Surrogate-model predictions

According to ML-r2SCAN+rVV10, a cubic lithium chloride (100)/monoclinic neodymium disulfide (100) junction has a work of separation of 0.4 J/m². At the ML-r2SCAN+rVV10 level, a tetragonal MnPd (001)/CsCl-type VTc (100) junction shows a work of separation of 4.8 J/m². According to ML-r2SCAN+rVV10, a body-centered cubic tantalum (110)/face-centered cubic aluminum (100) junction has a work of separation of 4.4 J/m². At the ML-r2SCAN+rVV10 level, a cubic ruthenium monosilicide (100)/tetragonal Sr4As2O (001) junction shows a work of separation of 1.9 J/m².